Estimates, from a fitted model

Columns: ML-estimated C12 [gigapascals]; ML-estimated formation enthalpy [eV/atom]; ML-estimated thermal conductivity [W/(m K)]; ML-estimated melting point [K]
MoCl6 = 6.8 -0.88 1.47 390
Mn3Al2Ge3O12 = 120 -2.44 3.92 1800
La0.03Tb0.97 (#194) = 25 -0.07 7.3 1500
Mg0.08Ca0.444Fe0.18Zn0.296Ga2O4 = 110 -2.35 3.52 1700
KYbO2 = 42 -3.01 4.29 2100
arsenic pentachloride (AsCl5) = 4.4 -0.59 1.33 250
WPdBaO6 = 90 -1.98 3.50 1600
Ta4Na3SbO13 = 90 -2.71 1.43 1600
Zn2O = 69 -0.97 8.3 1200
IrSbS4 = 32 -0.38 7.9 1200
CaGa4Ge2Mo = 54 -0.31 7.9 1100
CoB2 (P63/mmc) = 180 -0.18 42.6 1800
In3K2 = 15 -0.22 1.08 780
Nb1.63Co1.37 (#194) = 140 -0.17 7.0 1700
Cs2AgDyCl6 = 18 -2.18 0.459 960
Ca2.99Co0.01Fe1.96Al0.04Si3O12 = 90 -2.99 7.4 1800